# Machine-learning estimates

Formula  Symmetry  System  Theory  Remark  Result
ZrGeO4  I41/a  interstitial H  an ML model of the study of a defect (r2SCAN, against HSE06's band edges)  further charges may be stable  defect formation energy (DFE) with EF at the center of the band gap, under defect-favoring growth conditions 1.03 eV
orthorhombic MnPdPt (001) surface  Pmm2, no. 25  -  an ML model of the study of adsorption in HSE06 (starting from r2SCAN's structures)  -  Ead of O using HSE06 0.99 eV
a-(Ga₀.₅₄In₀.₄₆)₂O₃  -  -  ML-r2SCAN+rVV10  a learned potential made the glass  mass density ρm 6.07 g/cm^3
Zr2Se3  R-3  Se and Zr on each other's sites, charge: 0  ML-r2SCAN+rVV10  -  E_f (close antisite pair) 6.54 eV
orthorhombic SrCaTi₂Se₆ (010) surface  Amm2, no. 38  -  ML-DFT (r2SCAN)  -  ionization potential (IP) 5.51 eV
orthorhombic Li₂MgBr₄  Cmmm, no. 65  zirconium on the magnesium site, growth conditions giving the lowest defect formation energy  ML-r2SCAN with HSE06 band edges  further charges may be stable  formation energy with the Fermi level at midgap -0.24 eV
tetragonal Hf₂TiPt₄Sb₄  I-42m, no. 121  -  ML-DFT (r2SCAN)  -  shear modulus 54 GPa
rhombohedral Ca₃MoO₆  R-3, no. 148  neutral oxygen vacancy defect, oxygen chemical potential at its upper limit  ML-DFT (r2SCAN)  -  E_form 5.15 eV